Properties predicted by machine learning for real and hypothetical materials (not simulated directly).

Crystal  Space group  Case  Method  Ionization potential [eV]
K3NaSb2O8  C2/c  (010) surface  ML-r²SCAN  4.75
Na₃VO₂S₂(100) surface  Pbca  -  ML-r²SCAN  5.06
LaWO₄Br(312̄) surface  C2/m  -  ML-r²SCAN  7.21
Ra₂PbTiO₆ (radium lead titanium oxide)  P6₃/mmc  (101̄1) face  ML-r2SCAN+U  4.59
Ba4SrS5  Immm  (112) surface  ML-r2SCAN+rVV10  4.50
GaCdAs₄ (gallium cadmium arsenide)  P2₁/c  (110) face  ML-r²SCAN  4.79
MgCuAs  P63mc  (10-12) surface  ML-r²SCAN  3.94
NaNiPaSe₃ (sodium nickel protactinium selenide)  Cmcm  (001) face  ML-r2SCAN+rVV10  4.39
BaPdO₃ (barium palladium oxide)  Pnma  (001) face  ML-r2SCAN+U+rVV10  5.16
Ba3Fe(BO3)3  R-3  (01-12) surface  ML-r2SCAN+U  4.64
Sr3MgTe4  Cmmm  (201) surface  ML-r²SCAN  4.73
GaBN₂(102) surface  I4̄2d  -  ML-r²SCAN  5.86
AgAlP₄ (silver aluminum phosphide)  Pna2₁  (100) face  ML-r²SCAN  5.10
CsLiPaSe₃ (cesium lithium protactinium selenide)  Cmcm  (010) face  ML-r2SCAN+rVV10  1.76
RbAlGeO₄(121) surface  Pnma  -  ML-r²SCAN  5.93
BiMnSiO₅(021) surface  C2/c  -  ML-r²SCAN  5.74